Machine-learning estimates, not calculations

a film of cubic Pd(100) on cubic V₃Si(111) was studied in estimated r2SCAN+rVV10, where its W_sep equals 4.72 J m⁻².
Within estimated r2SCAN+rVV10, a film of orthorhombic PtGe(011) on tetragonal NbIr(101) is found to have a W_sep of 2.93 J m⁻².
a film of tetragonal TaO₂(110) on tetragonal Mn₂Au(110) was studied in estimated r2SCAN+rVV10, where its W_sep equals 1.61 J m⁻².
Within estimated r2SCAN+rVV10, P63/m Nb3Te4(10-10) on Fm-3m InTe(110) is found to have a W_sep of 1.03 J m⁻².
Within estimated r2SCAN+rVV10, R-3m SmSI(0001) on P-3m1 SrZn2P2(10-11) is found to have a W_sep of 0.31 J m⁻².
Within estimated r2SCAN+rVV10, Ibam Ba2ZnAs2(010) on C2/m CuNbO3(110) is found to have a W_sep of 1.02 J m⁻².
a film of hexagonal GaS(0001) on tetragonal Ag₂BaGeS₄(110) was studied in estimated r2SCAN+rVV10, where its W_sep equals 0.35 J m⁻².
Within estimated r2SCAN+rVV10, P4132 Ta3Al2C(110) on R3m BaTiO3(11-20) (remark: this method failed a lab check: work of separation) is found to have a W_sep of 2.3 J m⁻².
Within estimated r2SCAN+rVV10, a film of tetragonal Rb₂HgO₂(001) on tetragonal GeO₂(100) is found to have a W_sep of 0.31 J m⁻².
a film of cubic LaAlO₃(100) on cubic LiBr(100) was studied in estimated r2SCAN+rVV10, where its W_sep equals 0.9 J m⁻².
Within estimated r2SCAN+rVV10, a film of cubic K₂PdCl₆(111) on hexagonal Sr₃GaN₃(0001) is found to have a W_sep of 0.94 J m⁻².
a film of orthorhombic NiSi(111) on hexagonal Tl(0001) was studied in estimated r2SCAN+rVV10, where its W_sep equals 1.8 J m⁻².
Immm Nb3B4(001) on R-3m B6As(0001) was studied in estimated r2SCAN+rVV10 (remark: this method failed a lab check: work of separation), where its W_sep equals 3.92 J m⁻².
Within estimated r2SCAN+rVV10, a film of cubic ZrO₂(111) on SiC(111)B (F4̄3m) is found to have a W_sep of 2.19 J m⁻².
a film of Ce(001) on ZrO₂(210) (polar orthorhombic hafnia structure) was studied in estimated r2SCAN+rVV10 (remark: this method failed a lab check: a work of adhesion's change between two substrates), where its W_sep equals 1.95 J m⁻².
Within estimated r2SCAN+rVV10, a film of hexagonal YCo₅(101̄0) on rhombohedral Ba₃As₂O₈(0001) (remark: this method failed a lab check: work of separation) is found to have a W_sep of 0.96 J m⁻².